Compound & Space group & Functional & Formation energy [eV/atom] \\
\hline
ordered ReGa$_{0.5}$Al$_{0.5}$Si & P-1 & ML-DFT-r2SCAN & -0.38 \\
Sr$_2$MgZn$_2$ & P-62m & ML-DFT-r2SCAN & -0.14 \\
CaBi9Zn3 & C2/m & ML-DFT-r2SCAN & -0.05 \\
Ca$_2$SiO$_4$ & Pbcm & ML-DFT-r2SCAN & -3.30 \\
GaTaCoO$_6$ & P-1 & ML-r2SCAN+U & -2.10 \\
RhPt6Cu & C2/m & ML-DFT-r2SCAN & -0.05 \\
Ge4ZrReN8 & Pmma & ML-DFT-r2SCAN & -0.37 \\
Ba$_4$Zr$_2$CuAu$_2$S$_{12}$ & P321 & ML-r2SCAN+rVV10 & -1.54 \\
Ag$_7$Si$_6$F$_{31}$ & R-3 & ML-DFT-r2SCAN & -2.74 \\
C4H14SrN2O7 & P-1 & ML-r2SCAN+rVV10 & -0.91 \\
SrMg$_8$Cd$_7$O$_{16}$ & P-1 & ML-r2SCANh & -2.15 \\
Ba$_2$CaCuV$_2$F$_{14}$ & C2/c & ML-r2SCAN+U & -3.51 \\
Y$_{10}$Fe$_4$AgSbPt$_2$ & I-42m & ML-DFT-r2SCAN & -0.42 \\
Ni$_5$ZnS & P1 & ML-r2SCAN+rVV10 & -0.19 \\
Y$_3$AgCl$_{10}$ & Fm-3m & ML-DFT-r2SCAN & -2.34 \\
ordered BeGe$_{0.5}$Si$_{0.5}$P$_2$ & I-42m & ML-DFT-HSE06 & -0.39 \\